Estimated by a model fitted to DFT

Compound	Space group	Case	Theory	Result
monoclinic ZrO2	P21/c	Si on Zr's site next to interstitial Na	ML-DFT-HSE06	binding energy (positive if they attract) (Fermi level at the host's own trapped hole's level) 0.18 eV
cubic In2O3	-	N_O-Cl_O	ML-predicted DFT-HSE06	binding energy (positive if they attract) (Cl_O(+1) + N_O(+1) → Cl_O–N_O(+2)) -0.12 eV
m-HfO2	-	W_Hf-As_Hf	estimated DFT-HSE06	binding energy (positive if they attract) (As_Hf(-1) + W_Hf(+1) → As_Hf–W_Hf(0)) 0.52 eV
wurtzite GaN	No. 186	Ni_i-Ga_i	ML-estimated DFT-HSE06	binding energy (positive if they attract) (between neutral defects) 0.76 eV
α-quartz GeO2	No. 152	Ca_Ge-C_Ge	ML-DFT-HSE06	binding energy (positive if they attract) (C_Ge(0) + Ca_Ge(+2) → C_Ge–Ca_Ge(+2)) 1.63 eV
indium gallium zinc oxide (InGaZnO4)	No. 10	V_Zn-Zr_In, chemically ordered alloy	estimated DFT-HSE06	binding energy (positive if they attract) (Zr_In(+1) + v_Zn(0) → Zr_In–v_Zn(+1)) 0.23 eV
zinc-blende SiGe	No. 216	V_Si-C_Ge, chemically ordered alloy	ML-predicted DFT-HSE06	binding energy (positive if they attract) (C_Ge(0) + v_Si(+1) → C_Ge–v_Si(+1)) 0.19 eV
hexagonal La2O3	-	Na_i-S_O	surrogate DFT-HSE06	binding energy (positive if they attract) (between neutral defects) 0.25 eV
rutile SnO2	No. 136	Be_Sn-As_Sn	ML-predicted DFT-HSE06	binding energy (positive if they attract) (As_Sn(+1) + Be_Sn(-1) → As_Sn–Be_Sn(0)) 0.82 eV
wurtzite ZnO	-	Si_Zn-Mn_Zn	ML-estimated DFT-HSE06	binding energy (positive if they attract) (Mn_Zn(0) + Si_Zn(+2) → Mn_Zn–Si_Zn(+2)) 0.14 eV
beta-Ga2O3	-	H_i-C_i	ML-estimated DFT-HSE06	binding energy (positive if they attract) (C_i(0) + H_i(+1) → C_i–H_i(+1)) 0.78 eV
hexagonal BN	-	vanadium in an interstitial position next to hydrogen in an interstitial position	ML-DFT-HSE06	binding energy (positive if they attract) (between neutral defects) 4.15 eV